crystal	functional	remark	effective work function [eV]
Ti3Pd on amorphous ZrO2	ML-r2SCAN	a learned potential made the glass; this method failed a lab check	3.77
crystalline HfTiC2 on a-ZrO2	ML-r2SCAN	a learned potential made the glass; this method failed a lab check	4.59